Approximate values: calculated results with some random noise added.

Checked the approximate HSE06 pair binding energy (neutral defects, positive = bound) for C on O's site next to Ti on Hf's site in HfZrO4 (Pc, an ordered alloy) and got 1.17 eV.
With approximate r2SCAN+rVV10 with HSE06 band edges, the conduction-band offset (PtSeTe minus In2Se3-oct) for monolayer PtSeTe stacked on monolayer In2Se3-oct (remark: unreliable, as it has next to no gap) is 1.3 eV.
For the V_{Hf}–P_{Si} pair in hafnon (HfSiO4) (remark: P_Si–v_Hf can rearrange into a lower defect), approximate r2SCAN gives the energy of the lowest-lying structure found with net charge -3 and pair distance 4.65 Å, referenced to the closest pair as about 0.83 eV.
According to approximate HSE06+SOC, the valence-band offset (MgTe minus Cd0.875Mg0.125Se0.1875Te0.8125) for the interface of MgTe with Cd0.875Mg0.125Se0.1875Te0.8125 grown on CdSe0.0625Te0.9375(110) equals -0.75 eV.
System: Al- or In-site B at the In0.5Al0.5As-on-InP(001) interface (1.43×10¹⁴ per cm²); functional: approximate r2SCAN; ΔE vs. main interface site (In site, InP atomic layer 1): 0.05 eV.
Question: For the interface of In0.0625Al0.125Ga0.8125N with Al0.8125In0.1875N grown on GaN(0001), what is the conduction-band offset (In0.1875Al0.8125N minus In0.0625Al0.125Ga0.8125N) in approximate HSE06+SOC? Answer: 0.23 eV.
As for a Σ11(113) iridium grain boundary with hydrogen segregated to interstices 1 and 2, the segregation energy per defect with approximate LDA (Quantum ESPRESSO, on a learned potential's structure) comes out at -0.29 eV.
In approximate r2SCAN, the transition level (6+/5+) above Ev associated with the S_{O}–Fe_{Ga} pair in β-Ga2O3 (C2/m) (remark: Fe_Ga–S_O(+6) may not be converged; Fe_Ga–S_O(+5) may not be converged; the host may rearrange around Fe_Ga–S_O(+5); the host may rearrange around Fe_Ga–S_O(+6)) is 0.0 eV.
